Approximate values from a learned model (not first-principles results).

With ML-r2SCAN meta-GGA, we obtain for an amorphous SiO$_2$/HfO$_2$ stack with an oxide layer whose cations are 75% vanadium and 25% barium (remark: a learned potential made the glass; this method failed a lab check; the HfO2 is largely crystalline) a threshold shift of -0.59 V.
With ML-r2SCAN meta-GGA, we obtain for amorphous SiO2/HfO2 with an oxide layer of 50% Ge and 50% Y (remark: a learned potential made the glass; this method failed a lab check; the HfO2 is largely crystalline) a threshold shift of -0.19 V.
Calculations on an amorphous SiO$_2$/HfO$_2$ stack with an oxide layer whose cations are 50% gallium and 50% titanium with ML-r2SCAN meta-GGA (remark: a learned potential made the glass; this method failed a lab check; the HfO2 is largely crystalline) yield a threshold shift of 0.05 V.
With ML-r2SCAN meta-GGA, we obtain for an amorphous SiO$_2$/HfO$_2$ stack with an oxide layer whose cations are 75% lutetium and 25% sodium (remark: a learned potential made the glass; this method failed a lab check; the HfO2 is largely crystalline) a threshold shift of -0.69 V.
With ML-r2SCAN meta-GGA, we obtain for amorphous SiO2/HfO2 with an oxide layer of 50% Gd and 50% Be (remark: a learned potential made the glass; this method failed a lab check; the HfO2 is largely crystalline) a threshold shift of -0.24 V.
Calculations on an amorphous SiO$_2$/HfO$_2$ stack with an oxide layer whose cations are 75% thorium and 25% barium with ML-r2SCAN meta-GGA (remark: a learned potential made the glass; this method failed a lab check; the HfO2 is largely crystalline) yield a threshold shift of -0.71 V.
With ML-r2SCAN meta-GGA, we obtain for the a-SiO$_2$/promethium oxide/a-HfO$_2$ heterostructure with an interlayer cation sheet density of 10.9×10¹⁴ cm⁻² (remark: a learned potential made the glass; this method failed a lab check; the HfO2 is largely crystalline) a threshold shift of -0.55 V.
Calculations on amorphous SiO2/HfO2 with an oxide layer of 75% Ta and 25% Li with ML-r2SCAN meta-GGA (remark: a learned potential made the glass; this method failed a lab check; the HfO2 is largely crystalline) yield a threshold shift of -0.49 V.